Properties predicted by machine learning for materials that may not exist:

When amorphous Ta0.8Zr0.2Mg2.4 on Ga2AsP is calculated with ML-r2SCAN with hybrid band edges (remark: a learned potential made the glass; this method failed a lab check), the conduction band offset (CBO, Ta₀.₈Zr₀.₂Mg₂.₄ relative to Ga₂AsP) is 0.71 eV.
We ran ML-r2SCAN+rVV10 on a neutral S vacancy in La₃SnS₆ (lanthanum tin sulfide) [Cmc2₁] (S-rich) and found that its energy of formation is 1.47 eV.
When PtSe₂ monolayer on a NbSe₂ electrode is calculated with ML-r2SCAN+rVV10 with HSE06 band edges (remark: this method failed a lab check), the Schottky barrier height for electrons is 1.34 eV.
When the interface of SrHfO₃ with PbHfO₃ grown on KTa₀.₇₅Nb₀.₂₅O₃(001) is calculated with an ML model of a dielectric-dependent hybrid + spin-orbit coupling (remark: this method failed a lab check), the hole barrier from SrHfO₃ into PbHfO₃ is -1.15 eV.
When the (100) surface of GeSi3 [I-42d] is calculated with an ML model of the study of adsorption in HSE06 (starting from r2SCAN's structures), the sulfur adsorption energy calculated with the HSE06 hybrid functional is -1.46 eV.
We ran ML-RPBE on the (5-1-42) surface of Ba6Rh2Ag [P-31m] and found that its oxygen adsorption energy calculated with the RPBE functional is -1.75 eV.
We ran ML-r²SCAN on ZrNb2As [Cmcm] and found that its unscreened plasma frequency is 3.61 eV.
We ran ML-r2SCAN+U on VAs(PO₄)₂ [P2₁/m] (remark: without LO-TO splitting) and found that its maximum zone-center phonon frequency (no LO-TO splitting) is 1248 1/cm.
We ran ML-r²SCAN on an isolated Zn impurity in W [Im-3m] and found that its E_sol relative to the pure solute element is 1.23 eV.
We ran ML-r2SCAN+rVV10 on the (11-2) surface of In2Hg [C2/m] and found that its E_surf is 0.52 J m⁻².
When intermetallic Mg₄AuFe₃ [R-3m] is calculated with ML-r²SCAN, the formation enthalpy is 0.06 eV atom⁻¹.
We ran ML-RPBE on the (0001) face of Na₃SnSb₃ (sodium tin antimonide) [P6₃/m] and found that its nitrogen adsorption energy calculated with the RPBE functional is 1.28 eV.
We ran ML-r²SCAN on amorphous Ag–Si–Se (13 at.% Ag, 41 at.% Si and 46 at.% Se) (remark: a learned potential made the glass) and found that its static relative permittivity is 12.3.
When the (101) surface of ScCoAs [Pnma] is calculated with ML-r²SCAN, the WF is 3.22 eV.
We ran ML-r2SCAN with HSE06 band edges on ScRh₃ on H-terminated diamond(001) (remark: this method failed a lab check) and found that its Schottky barrier height for electrons is 4.30 eV.
We ran ML-r²SCAN on amorphous Zn47Ge22Ni20Al11 oxide (remark: a learned potential made the glass) and found that its static relative permittivity is 11.1.
When Ba₃P₂S₂ [P2/c] is calculated with ML-r²SCAN, the bulk modulus B_0 is 39.7 GPa.
We ran ML-PBEsol + spin-orbit coupling on Zr3Ni [Cmcm] and found that its electrical resistivity at 300 K is 108 μΩ cm.
When Co₂InAlO₆ (cobalt indium aluminum oxide) [R3] is calculated with ML-r2SCAN+U, the estimated E_gap is 2.61 eV.
When Li₃Lu₃Hf₂Se₁₁ (lithium lutetium hafnium selenide) [I-42d] is calculated with ML-r2SCAN+rVV10, the electron effective mass is 0.75 m_0.
We ran ML-HSE06 on a learned potential's paths on migration of the O vacancy in fergusonite GdNbO₄ (ion charge: -2, path: the easiest) and found that its migration energy is 0.57 eV.
We ran ML-r2SCAN+rVV10 and HSE06 on FeZn(OH)₃Cl [Cm] and found that its ε_s is 6.52.
When amorphous Ge40As4Sb30Se26 is calculated with ML-r2SCAN+rVV10 (remark: a learned potential made the glass), the elastic modulus (E) is 37.8 GPa.
We ran ML-r2SCAN+rVV10 on a neutral Hf vacancy in TlCuHfS₃ (thallium copper hafnium sulfide) [Pnma] (Hf-rich) and found that its energy of formation is 6.48 eV.